Task: estimate the ML-r²SCAN result for triclinic MgNi7O24PdPt7 in #2.
Answer: formation energy -1.0 eV per atom

Q: What does ML-r2SCAN+rVV10 give for triclinic C12H11N5O6S in #2?
A: The formation energy is -0.2 eV per atom.

Task: estimate the ML-r²SCAN result for orthorhombic Ga54In3Li7Sr16 in #36.
Answer: formation energy -0.4 eV per atom

Task: estimate the ML-r²SCAN result for rhombohedral HgIn4MgSc2 in #148.
Answer: formation energy -0.3 eV per atom